| formula | space group | functional | remark | predicted SOC-corrected band gap [eV] |
|---|---|---|---|---|
| BaBi3Fe3MnO12 | R3, no. 146 | ML-hybrid DFT (HSE06) | - | 2.71 |
| NdMn2Bi2 | P4/nmm, no. 129 | ML-DFT (r2SCAN) | 4f levels left out | 0.00 |
| LiAuCl3 | C2/m, no. 12 | ML-r2SCAN+rVV10 | - | 0.78 |
| Cs2HfI2Cl4 | I4/mmm, no. 139 | ML-hybrid DFT (HSE06) | - | 3.83 |
| NaInI2 | R-3m | ML-hybrid DFT (HSE06) | - | 2.44 |
| Hg3ZnSe4 | I-42m | ML-HSE06+D3 | - | 0.38 |
| Sr6HfW2 | Pnnm | ML-DFT (r2SCAN) | - | 0.00 |
| Si3H10Cl5K2N | P-1, no. 2 | ML-r2SCAN+rVV10 | - | 5.52 |
| Ta2Pd3Rh2 | C2/m, no. 12 | ML-DFT (r2SCAN) | - | 0.00 |
| Ta3Ti3Al2 | R3m | ML-DFT (r2SCAN) | - | 0.00 |
| Nb2Te3 | C2/c, no. 15 | ML-DFT (r2SCAN) | - | 0.00 |
| KBa2Np3Bi5 | P-43m | ML-r2SCAN+rVV10 | - | 0.01 |
| La2Ag4InSi3 | P-4m2, no. 115 | ML-DFT (r2SCAN) | - | 0.00 |
| Al3BSb4 | P2/m | ML-DFT (r2SCAN) | - | 0.25 |
| SrMn3V6As2Ir8 | P1, no. 1 | ML-DFT (r2SCAN) | - | 0.00 |
| Ca4Ag8Sn4Sb7As | R3m | ML-r2SCAN+rVV10 | - | 0.00 |
| AgCu3S8 | Cm, no. 8 | ML-r2SCAN+rVV10 | - | 0.01 |
| KC2O2N5 | P-1 | ML-hybrid DFT (HSE06) | - | 3.44 |
| P2Se2SO6 | Pm | ML-hybrid DFT (HSE06) | - | 3.76 |
| ordered Hf0.5Zr0.5Ni | P4/mmm, no. 123 | ML-DFT (r2SCAN) | - | 0.00 |
| Cu2AlBS4 | I-4, no. 82 | ML-GW (G0W0 from r2SCAN) | - | 2.82 |
| Y4ScIrPt5 | I-43m, no. 217 | ML-DFT (r2SCAN) | - | 0.00 |
| TaGa2Br2 | P-1, no. 2 | ML-r2SCAN+rVV10 | - | 0.01 |
| Hg5In2S8 | C2 | ML-hybrid DFT (HSE06) | - | 1.27 |
| Te2O5 | C2/c, no. 15 | ML-DFT (r2SCAN) | - | 2.19 |
| Be4ZrN4 | C2/c, no. 15 | ML-DFT (r2SCAN) | - | 1.85 |
| Cs6AuBr2Cl3 | C2/m, no. 12 | ML-hybrid DFT (HSE06) | - | 4.15 |
| FrRbTaSCl5 | P-1, no. 2 | ML-hybrid DFT (HSE06) | - | 3.44 |
| Ba16Hf3PbCu12O48 | I4mm, no. 107 | ML-hybrid DFT (HSE06) | - | 0.24 |
| Ga10Ge5Se2S3 | I-42d | ML-hybrid DFT (HSE06) | - | 1.29 |
| Li3ZrBi3Se6S2 | P-1, no. 2 | ML-DFT (r2SCAN) | - | 0.96 |
| Y2RhIrGa4 | Amm2, no. 38 | ML-DFT (r2SCAN) | - | 0.00 |